According to an ML model of the study of adsorption in HSE06 (starting from r2SCAN's structures), the (110) surface of CuPo in Fd-3m has a HSE06 adsorption energy of S of 0.21 eV.
At the ML-r2SCAN and HSE06 level, RbCoVO4 in No. 14 shows a static dielectric constant of 7.4.